Estimates for ideal, clean interfaces

estimated r2SCAN+rVV10 predicts that Cu<sub>2</sub>SnTe<sub>3</sub> (010) on K<sub>2</sub>Pt (110) (remark: this method failed a lab check: work of separation) has a work of separation of 0.9 J/m².
estimated r2SCAN+rVV10 gives Fm-3m Au(111) on I4/mmm Sr2ZnN2(110) (remark: this method failed a lab check: work of separation) a work of separation of 1.4 J/m².
estimated r2SCAN+rVV10 predicts that I4/mcm Mo5Si3(101) on Pm-3m NdCd(111) has a work of separation of 3.1 J/m².
estimated r2SCAN+rVV10 predicts that Ba(110) on OsO2(101) (rutile structure) (remark: this method has passed no lab check, and failed one on pairs that react) has a work of separation of 2.4 J/m².